Estimates, from a fitted model

ML-estimated lattice parameter a [Å]:
V2Hf2BaO (No. 123), 4.143
CoYSrO4 (No. 139), 3.836
TlGdB (No. 194), 3.875
Fe4Ba7O15F2 (No. 166), 6.063
Ge3Se3Pt2 (No. 146), 7.35
Ca0.3La0.375Bi0.875Ba1.45Cu3O6.4 (No. 123), 4.250
BiGdMg (No. 216), 5.854
Ti4AlGeC2 (P-6m2), 3.072